{"formula": "Li2PbS2", "sg": "P-3m1", "case": "Pb vacancy, in the growth that favours it most", "xc": "ML-r2SCAN with HSE06 band edges", "remark": "further charges may be stable", "formation energy with Fermi level in mid gap [eV]": -0.06}
{"formula": "Ag/4H-SiC(000-1) interface", "xc": "ML-r2SCAN with HSE06 band edges", "remark": "this method failed a lab check", "electron barrier [eV]": 1.53}
{"formula": "GaMo₃O₆", "sg": "P1", "xc": "ML-HSE06 hybrid DFT", "predicted band gap [eV]": 1.14}
{"formula": "PbWTe3", "sg": "P-3m1", "case": "(0001) surface", "xc": "ML-r2SCAN+rVV10", "work function [eV]": 4.59}
{"formula": "BP(110) [F-43m] on a TiO₂(100) [P4₂/mnm] substrate, fit 2", "xc": "ML-r2SCAN+rVV10 with HSE06 band edges", "valence offset (film less substrate) [eV]": 2.44}
{"formula": "PdNbS", "sg": "P2₁3", "case": "neutral missing Pd atom (VPd), Pd-rich", "xc": "ML-r2SCAN meta-GGA", "formation energy [eV]": 0.92}
{"formula": "(H₃O)LiSO₄", "sg": "Pna2₁", "case": "(110)-oriented surface, from the bulk band edges", "xc": "ML-HSE06 hybrid DFT", "ionization energy [eV]": 8.67}
{"formula": "Ti₄WC₄", "sg": "Cmcm", "case": "(110)-oriented surface", "xc": "ML-r2SCAN meta-GGA", "work function [eV]": 3.68}
{"formula": "Lu2HfO5", "sg": "Cmcm", "xc": "ML-r2SCAN, quasi-harmonic to first order", "mean linear thermal expansion at 300 K by r2SCAN [10⁻⁶/K]": 3.6}
{"formula": "Sr-terminated SrZrO₃(101) with a NiAl(110) overlayer", "xc": "ML-r2SCAN+rVV10", "remark": "this method failed a lab check", "work of separation [J/m²]": 1.32}
{"formula": "SRO", "sg": "C222₁", "case": "neutral missing Sr atom (VSr), Sr-rich", "xc": "ML-r2SCAN meta-GGA", "formation energy [eV]": 6.31}
{"formula": "Ba₆LuTh₂In₃O₁₈", "sg": "Pmm2", "xc": "ML-HSE06 hybrid DFT", "predicted band gap [eV]": 3.12}
{"formula": "Gd₇YNb₈O₃₂", "sg": "C2", "xc": "ML-PBE0", "static dielectric constant": 21.8}
{"formula": "La₂₀Zn₅Ni₆Pt₉", "sg": "Pmm2", "xc": "ML-r2SCAN meta-GGA", "shear modulus [GPa]": 16.7}
{"formula": "GaN covered by amorphous Ba₀.₈Si₀.₂O₁.₆", "xc": "ML-r2SCAN with hybrid band edges", "remark": "a learned potential made the glass; this method failed a lab check", "electron barrier [eV]": 1.63}
{"formula": "Rb₂TeSe₄", "sg": "C2/m", "xc": "ML-r2SCAN meta-GGA", "bulk modulus [GPa]": 18.3}
{"formula": "Zn₅Se₄S", "sg": "Immm", "case": "interstitial S (Sᵢ)", "xc": "ML-DD-RSH-CAM", "remark": "further charges may be stable", "transition level above valence band (+1/0) [eV]": 0.31}
{"formula": "K4Si9Ge3O26", "sg": "Pm", "xc": "ML-r2SCAN meta-GGA", "electronic permittivity by r2SCAN": 2.41}
{"formula": "amorphous As72Y28 oxide", "xc": "ML-r2SCAN meta-GGA", "remark": "a learned potential made the glass", "predicted gap with tail states [eV]": 3.57}
{"formula": "TlSrF₅", "sg": "C2/c", "xc": "ML-r2SCAN meta-GGA", "electronic permittivity by r2SCAN": 2.52}
{"formula": "TiO2", "sg": "I41/amd", "case": "interstitial Mg", "xc": "an ML model of the study of a defect (r2SCAN, against HSE06's band edges)", "remark": "further charges may be stable", "defect's formation energy in mid-gap, under the growth that favours it [eV]": -2.17}
{"formula": "PbO(001) with a Pb(111) overlayer", "xc": "ML-r2SCAN+rVV10", "remark": "this method failed a lab check", "work of separation [J/m²]": 0.33}
{"formula": "RuGa/Ge(001) interface", "xc": "ML-r2SCAN with HSE06 band edges", "remark": "this method failed a lab check", "electron barrier [eV]": 0.65}
{"formula": "Sr0.5Pb0.5HfO3/SrZrO3 on KNbO3(001)", "xc": "an ML model of a dielectric-dependent hybrid+SOC", "remark": "this method failed a lab check", "electron barrier from the first layer into the second [eV]": 0.81}
{"formula": "Na₂Sr₂V₃GaO₁₂", "sg": "P-1", "xc": "ML-r2SCAN meta-GGA", "mean electron effective mass [m_e]": 10.4}
{"formula": "Zr₆Ti₄Ni₄H₆C₅", "sg": "I-4m2", "xc": "ML-r2SCAN meta-GGA", "predicted band gap [eV]": 0.00}
{"formula": "Li₄UO₅", "sg": "I4/m", "case": "C-on-O substitution (CO)", "xc": "ML-r2SCAN with HSE06 band edges", "remark": "further charges may be stable", "transition level above valence band (0/-1) [eV]": 2.77}
{"formula": "amorphous Ge23Te66S11", "xc": "ML-r2SCAN+rVV10", "remark": "a learned potential made the glass", "Young's modulus [GPa]": 19.6}
{"formula": "TlV2SbO8", "sg": "Pmn21", "xc": "ML-optB86b-vdW", "predicted band gap [eV]": 2.70}
{"formula": "V6SiSbO13", "sg": "Cmcm", "case": "(100) surface", "xc": "ML-r2SCAN meta-GGA", "surface energy [J/m2]": 1.07}
{"formula": "tungsten", "sg": "Im-3m", "case": "dilute Nb dopant", "xc": "ML-r2SCAN meta-GGA", "heat of solution from its element [eV]": -0.31}
{"formula": "Ba3Zn4Al2", "sg": "C2/m", "xc": "ML-r2SCAN meta-GGA", "shear modulus [GPa]": 14.5}